Surrogate-model predictions

Q: What does ML-estimated r²SCAN+rVV10 give for Zn(0001) deposited on NbSi2(10-11)?
A: The work of interfacial separation is 2.21 J m-2.

Q: What does ML-estimated r²SCAN+rVV10 give for CoPt(101) deposited on RbNdS2(0001) (remark: this method failed a lab check: work of separation)?
A: The work of interfacial separation is 0.41 J m-2.

Q: What does ML-estimated r²SCAN+rVV10 give for ScGe2(010) deposited on LaCuO2(01-12) (remark: this method failed a lab check: work of separation)?
A: The work of interfacial separation is 1.68 J m-2.

Task: estimate the ML-estimated r²SCAN+rVV10 result for the Pt(111)/CrB-structured NbB(111) interface (remark: this method has passed no lab check, and failed one on pairs that react).
Answer: work of separation (WoS) 4.94 J m-2

Q: What does ML-estimated r²SCAN+rVV10 give for Nb3Si2(100) deposited on PtCoO2(11-20)?
A: The work of interfacial separation is 3.95 J m-2.

Task: estimate the ML-estimated r²SCAN+rVV10 result for InTe(111) deposited on WO3(001) (remark: this method failed a lab check: work of separation).
Answer: work of interfacial separation 0.67 J m-2

Q: What does ML-estimated r²SCAN+rVV10 give for CoPt(001) deposited on PdGe(011)?
A: The work of interfacial separation is 2.97 J m-2.

Task: estimate the ML-estimated r²SCAN+rVV10 result for BaF2(111) deposited on Ta3N5(001).
Answer: work of interfacial separation 1.15 J m-2